Output of a DFT surrogate for materials that may not exist.

HfZrGe (hafnium zirconium germanide) (space group P6̄2m), (112̄1) surface by ML-r2SCAN → tensile surface stress averaged over directions 1.87 N/m